# Neural-network predictions (not simulated directly)

1. Br8 Cd2 I3 in Pm-3m: ML-r2SCAN+U+rVV10 density of states at the Fermi level with spin-orbit coupling 0.287 per eV per atom
2. Ca2Au4Sn5 in Fmmm: ML-r2SCAN meta-GGA density of states at the Fermi level with spin-orbit coupling 0.399 per eV per atom